Estimates, from a fitted model

Table. ML-estimated bulk modulus [GPa].
Fe$_3$P$_{10}$, 140
As2 Ba2 Eu1, 35
NiBi14Br16, 22
SrAl2Bi2O7 (I4/mmm), 74
tetragonal Zr$_3$P (I$\bar{4}$), 130
In$_{1.7}$Ga$_{0.3}$CuS$_{3.5}$, 64
AlPRu, 170
Zn$_{0.9}$Be$_{0.1}$S, 80
Fe$_{1.02}$Mo$_{0.87}$Ni$_{0.11}$P$_{0.9}$Sb$_{0.1}$, 210
K$_2$Sr(CO$_3$)$_2$, 41
Bi1.95La0.05O3, 61
NiGeO$_3$, 200
Sr24P136, 31
RbCuF3 (Pm-3m), 54
YNa$_3$Te$_3$, 25
CrCoPt, 210